According to ML-r2SCAN+rVV10, the interface between W(110) and WSi2(110) (molybdenum disilicide structure) (remark: this method failed a lab check) has a separation work of 5.28 J/m2. According to ML-r²SCAN, the (001) surface plane of SrCaMgGa in No. 71 has an E_surf of 0.56 J/m2. According to ML-HSE06, I on S's site in TiS3 in P21/m (remark: further charges may be stable) has a donor level (+/0) above E_v of 1.01 eV. According to ML-r2SCAN+rVV10, LiSbP2S6 in No. 2 has a m_e* of 0.75 m_e. According to an ML model of the study of adsorption in HSE06+D4 (starting from r2SCAN's structures), the (10-14) surface of BaIr(BO3)2 in R-3 has a H adsorption energy (HSE06+D4) of -1.30 eV. According to ML-r²SCAN, Gd3NbO7 in No. 2 (at 300 kelvin) has an isotopically pure lattice thermal conductivity of 2.24 W m⁻¹ K⁻¹. At the ML-r2SCAN+U level, the Cr_Mg–Mg_Cr double antisite in MgCrSn2O6 in No. 1 (charge: 0) shows a defect formation energy E_form of a closely spaced antisite pair of 0.26 eV. At the ML-r2SCAN+rVV10 with HSE06 band edges level, P63mc MoN(10-10) on P63mc BeO(10-10) (remark: this method failed a lab check) shows a Schottky barrier to the conduction band of 5.01 eV.